Machine-learning estimates for materials that may not exist (not first-principles results).

compound	symmetry	system	theory	remark	transition level above valence band (0/-1) [eV]
SiO₂ (silica)	I-42d, #122	F_O	ML-DFT-HSE06	further charges may be stable	5.55